Machine-learning estimates, not calculations

ML-estimated HSE06 run on gallium(III) arsenide (GaAs), interstitial Na atom paired with Sn at the Ga position (remark: shallow levels aren't counted) finished: (0/+2) defect level above the top of the valence band = 1.21 eV
estimated HSE06 run on wurtzite ZnO in P63mc, Be on Zn's site next to S on O's site (remark: shallow levels aren't counted) finished: (+1/+2) defect level above the top of the valence band = 0.21 eV
ML-predicted HSE06 run on quartz (silicon dioxide) in P3₂21, no. 154, Hf at the Si position paired with Fe at the Si position (remark: shallow levels aren't counted) finished: (-1/0) defect level above the top of the valence band = 2.52 eV
estimated HSE06 run on 4H-silicon carbide, vanadium at the Si position paired with Ag at the C position (remark: shallow levels aren't counted) finished: (0/+1) defect level above the top of the valence band = 0.82 eV
ML-estimated HSE06 run on monoclinic hafnium dioxide, Ta at the Hf position paired with Be at the Hf position (remark: shallow levels aren't counted) finished: (-1/+1) defect level above the top of the valence band = 1.18 eV
ML-HSE06 run on cubic Y2O3 in Ia-3, Be on Y's site next to a vacancy of Y (remark: shallow levels aren't counted) finished: (-1/0) defect level above the top of the valence band = 1.68 eV
ML-predicted HSE06 run on germanium (Ge), interstitial Cu atom paired with Bi at a substitutional site (remark: shallow levels aren't counted) finished: (0/+2) defect level above the top of the valence band = 0.61 eV
surrogate HSE06 run on baddeleyite (zirconium oxide), interstitial N atom paired with Hf at the Zr position (remark: shallow levels aren't counted) finished: (-2/-1) defect level above the top of the valence band = 3.56 eV